# Surrogate-model predictions (not first-principles results)

- Ca2ScO3Cl (P4/nmm): ML-r2SCAN meta-GGA strongest infrared line 334 cm-1
- Sn2OBr2·H2O (P4_2): ML-r2SCAN meta-GGA strongest infrared line 1057 cm-1
- Cl2Mg3Na2O4 (I4/mmm): ML-r2SCAN and HSE06 strongest infrared line 484 cm-1
- BeFr6H14Mg3 (R-3m): ML-r2SCAN meta-GGA strongest infrared line 629 cm-1